Estimates for ideal, clean interfaces

[ML-estimated r²SCAN+rVV10] GeSe(100) grown on tetragonal BaTiO3(110): work of interfacial separation = 0.5 J m-2
[ML-estimated r²SCAN+rVV10] NbIr(110) grown on BaSnO3(110) (remark: this method failed a lab check: work of separation): work of interfacial separation = 2.8 J m-2
[ML-estimated r²SCAN+rVV10] BaNb7O9(001) grown on TiSi2(010) (Fddd): work of interfacial separation = 1 J m-2
[ML-estimated r²SCAN+rVV10] Cu3TaTe4(100) grown on KYS2(10-14): work of interfacial separation = 0.7 J m-2
[ML-estimated r²SCAN+rVV10] AlP(111)A grown on CaCd2As2(0001): work of interfacial separation = 0.9 J m-2
[ML-estimated r²SCAN+rVV10] Pm-3m MgPd(110) on Fm-3m YP(100): work of interfacial separation = 1.4 J m-2
[ML-estimated r²SCAN+rVV10] Ti2O(0001) grown on Li(110): work of interfacial separation = 2.9 J m-2
[ML-estimated r²SCAN+rVV10] Pd4Se(001) grown on Ti2AlN(0001): work of interfacial separation = 5.2 J m-2
[ML-estimated r²SCAN+rVV10] NiAs(10-10) grown on MoSi2(001): work of interfacial separation = 1.8 J m-2
[ML-estimated r²SCAN+rVV10] BaNbO3(111) grown on LuPd(111): work of interfacial separation = 2.9 J m-2
[ML-estimated r²SCAN+rVV10] AcH2(110) grown on LaSF(101) (remark: this method failed a lab check: work of separation): work of interfacial separation = 1.1 J m-2
[ML-estimated r²SCAN+rVV10] Cu2ZnGeTe4(001) grown on CaHCl(001): work of interfacial separation = 0.2 J m-2
[ML-estimated r²SCAN+rVV10] Pm-3m SrHg(110) on Fm-3m YP(100): work of interfacial separation = 1.1 J m-2
[ML-estimated r²SCAN+rVV10] Ni(111) on Ta2C(01−12) (anti-CdI2 structure) (remark: this method has passed no lab check, and failed one on pairs that react): work of separation (WoS) = 4.2 J m-2
[ML-estimated r²SCAN+rVV10] NbRuSb(100) grown on SnF4(001): work of interfacial separation = 1.4 J m-2
[ML-estimated r²SCAN+rVV10] R-3m Sb(0001) on P63/mmc Ru2B3(10-10): work of interfacial separation = 1.4 J m-2